Q: What does ML-r2SCAN give for Co6 P1 in No. 11?
A: The cohesive energy is 4.7 eV/atom.